1. a-ZnSrSe (atomic ratio Zn:Sr:Se = 46:16:38): ML-r2SCAN+rVV10 (remark: a learned potential made the glass) tensile modulus 44.2 GPa
2. amorphous Si44Pt28Hf28 oxynitride with 28% N: ML-r2SCAN+rVV10 (remark: a learned potential made the glass) tensile modulus 113 GPa
3. amorphous Mn60Nb27Hf13 oxide: ML-r2SCAN+rVV10 (remark: a learned potential made the glass) tensile modulus 63 GPa
4. amorphous Ge50As6Te44: ML-r2SCAN+rVV10 (remark: a learned potential made the glass) tensile modulus 31.9 GPa
5. a-B–Si–O–N (33 at.% B, 9.9 at.% Si, 33.2 at.% O and 24 at.% N): ML-r2SCAN+rVV10 (remark: a learned potential made the glass) tensile modulus 76 GPa
6. a-Zn–Sn–In–O (31.3 at.% Zn, 7.6 at.% Sn, 5.8 at.% In and 55.3 at.% O): ML-r2SCAN+rVV10 (remark: a learned potential made the glass) tensile modulus 104 GPa
7. amorphous Zr71Ba29 oxynitride with 10% N: ML-r2SCAN+rVV10 (remark: a learned potential made the glass) tensile modulus 90 GPa
8. amorphous Ta52Al48 oxide: ML-r2SCAN+rVV10 (remark: a learned potential made the glass) tensile modulus 109 GPa
9. a-Sn–In–Zn–Ga–O (29.85 at.% Sn, 2.4 at.% In, 1.37 at.% Zn, 0.69 at.% Ga and 65.69 at.% O): ML-r2SCAN+rVV10 (remark: a learned potential made the glass) tensile modulus 127 GPa
10. CoTiSiB metallic glass (atomic ratio Co:Ti:Si:B = 81:6:5:8): ML-r2SCAN (remark: a learned potential made the glass; the modulus is about 15% above a fully relaxed glass's) tensile modulus 161 GPa
11. amorphous Sn92B8 oxynitride with 59% N: ML-r2SCAN+rVV10 (remark: a learned potential made the glass) tensile modulus 97 GPa
12. a-InS (atomic ratio In:S = 56:44): ML-r2SCAN+rVV10 (remark: a learned potential made the glass) tensile modulus 42.3 GPa
13. a-Si–Hf–B–Al–O (27.5 at.% Si, 2.7 at.% Hf, 2 at.% B, 1.7 at.% Al and 66 at.% O): ML-r2SCAN+rVV10 (remark: a learned potential made the glass) tensile modulus 66 GPa
14. amorphous Ba84Zn9Ta5Ag2 oxide: ML-r2SCAN+rVV10 (remark: a learned potential made the glass) tensile modulus 40.2 GPa
15. a-Al–Si–Y–O–N (20.1 at.% Al, 18.1 at.% Si, 2 at.% Y, 40.7 at.% O and 19.1 at.% N): ML-r2SCAN+rVV10 (remark: a learned potential made the glass) tensile modulus 154 GPa
16. a-Ta–Al–La–Na–O–N (22.1 at.% Ta, 5 at.% Al, 3.6 at.% La, 2.3 at.% Na, 62.3 at.% O and 4.7 at.% N): ML-r2SCAN+rVV10 (remark: a learned potential made the glass) tensile modulus 95 GPa
17. a-GeSbTe (atomic ratio Ge:Sb:Te = 14:18:68): ML-r2SCAN+rVV10 (remark: a learned potential made the glass) tensile modulus 21.1 GPa
18. amorphous Ta62B32Al6 oxide: ML-r2SCAN+rVV10 (remark: a learned potential made the glass) tensile modulus 77 GPa
19. amorphous B63N14C12H11 at 2.452 g/cm³: ML-r2SCAN+rVV10 (remark: a learned potential made the glass) tensile modulus 337 GPa
20. a-Si–B–Mg–Al–O–N (19.4 at.% Si, 9.7 at.% B, 8 at.% Mg, 5.1 at.% Al, 35.9 at.% O and 22 at.% N): ML-r2SCAN+rVV10 (remark: a learned potential made the glass) tensile modulus 122 GPa
21. a-Si–Zr–Al–O–N (25 at.% Si, 10.4 at.% Zr, 3.1 at.% Al, 33.8 at.% O and 27.7 at.% N): ML-r2SCAN+rVV10 (remark: a learned potential made the glass) tensile modulus 143 GPa
22. a-B–W–Ca–O (16 at.% B, 13.4 at.% W, 3.3 at.% Ca and 67.4 at.% O): ML-r2SCAN+rVV10 (remark: a learned potential made the glass) tensile modulus 35.7 GPa
23. CuTaW metallic glass (atomic ratio Cu:Ta:W = 47:38:15): ML-r2SCAN (remark: a learned potential made the glass; the modulus is about 15% above a fully relaxed glass's) tensile modulus 135 GPa
24. amorphous Si47W41O12 at 3.486 g/cm³: ML-r2SCAN+rVV10 (remark: a learned potential made the glass) tensile modulus 343 GPa
25. a-Al–Ti–Y–O (33.53 at.% Al, 5.07 at.% Ti, 0.39 at.% Y and 61.01 at.% O): ML-r2SCAN+rVV10 (remark: a learned potential made the glass) tensile modulus 158 GPa
26. a-Si–K–P–Ca–O (17.5 at.% Si, 8 at.% K, 6.9 at.% P, 5.7 at.% Ca and 61.9 at.% O): ML-r2SCAN+rVV10 (remark: a learned potential made the glass) tensile modulus 43.4 GPa
27. a-NiGeSbS (atomic ratio Ni:Ge:Sb:S = 22:32:10:36): ML-r2SCAN+rVV10 (remark: a learned potential made the glass) tensile modulus 47.1 GPa
28. amorphous La38Te41Sb21: ML-r2SCAN+rVV10 (remark: a learned potential made the glass) tensile modulus 39.5 GPa
29. a-GaGeSiTe (atomic ratio Ga:Ge:Si:Te = 20:45:9:26): ML-r2SCAN+rVV10 (remark: a learned potential made the glass) tensile modulus 59 GPa
30. TiCoYB metallic glass (atomic ratio Ti:Co:Y:B = 44:30:20:6): ML-r2SCAN (remark: a learned potential made the glass; the modulus is about 15% above a fully relaxed glass's) tensile modulus 76 GPa
31. a-Si–Mg–O–N (31.9 at.% Si, 3.5 at.% Mg, 58.7 at.% O and 5.8 at.% N): ML-r2SCAN+rVV10 (remark: a learned potential made the glass) tensile modulus 84 GPa
32. a-W<sub>7</sub>N<sub>3</sub> (density 2.651 g/cm³): ML-r2SCAN+rVV10 (remark: a learned potential made the glass) tensile modulus 329 GPa